compound & functional & remark & total dielectric constant (electronic + ionic) \\
\hline
amorphous Mg76La17Co7 oxide & ML-DFT-r2SCAN & a learned potential made the glass & 14.1 \\